# Neural-network predictions for possibly hypothetical materials (not calculations)

Formula, Symmetry, Case, Theory, Remark, Result
silicon nitride, P31c, B dopant on a Si site, ML-r2SCAN with HSE06 band edges, further charges may be stable, transition level above valence band (0/-1) 1.1 eV
a-(Y₂O₃)₀.₃₆₁(Al₂O₃)₀.₂₇₉(SiO₂)₀.₃₆₁, -, -, ML-HSE06, a learned potential made the glass, predicted gap with tail states 5.5 eV
K(110) on HfO2(100) (polar orthorhombic hafnia structure), -, -, ML-r2SCAN+rVV10, this method failed a lab check, work of separation 0.6 J/m²
AlCoGa₁₄O₂₄(112̄), P1, -, ML-RPBE, -, adsorption energy of O by RPBE 2.5 eV